Read every value below as a machine-learned estimate of what the stated method would give, not as a calculation or measurement. Some random noise has been added.

[surrogate r2SCAN+rVV10] The work of separation (relaxed separated slabs minus the joined interface, per unit area, with the impurity on its preferred side) for the W(110)/rock salt-type TiN(110) boundary decorated with O at a dose of 1.1e15 cm^-2 (remark: this method has passed no lab check, and failed one on pairs that react) is 2.4 J/m².
The surrogate HSE06 number for the neutral complex binding energy of the Sn-on-Si substitution and one Sc atom in an interstitial position in adjacent positions in the SiGe, ordered as zinc blende (the real alloy is random) lattice is about 0.78 eV.
The surrogate r2SCAN functional places the dopant segregation energy for a single C atom replacing Si located at the Si(111)/Pd boundary (remark: an idealized interface) at -1.12 eV.
In surrogate HSE06, the capture energy (drop in energy on adding one neutral interstitial to the neutral cluster) associated with a dopant-vacancy complex of composition SiV in germanium with the Pt interstitial attached is about 4.4 eV.
Within the surrogate HSE06 approximation, the neutral-pair binding energy (positive when the pair is more stable than its separate neutral parts) for the nearest-neighbour configuration of a single Nb atom replacing In and an extra Au atom between lattice sites in In2O3 (Ia-3) takes the value about 0.11 eV.
The surrogate HSE06 number for the neutral-pair binding energy of a defect pair in 4H-SiC with Zn at an interstitial site next to interstitial Sc is 0.9 eV.
Our surrogate HSE06 estimate of the binding energy (drop in energy from two distant neutral defects to one neutral pair) for a pair of adjacent defects in germanium comprising Ba at a site normally held by Ge and C at an interstitial site is 1.72 eV.
